Surrogate-model predictions

Formula; Case; Theory; Remark; (0/−) acceptor level above the valence band [eV]
monoclinic HfO₂; cadmium-lanthanum pair (CdHf–LaHf); ML-predicted HSE06 hybrid DFT; shallow levels aren't counted; 0.87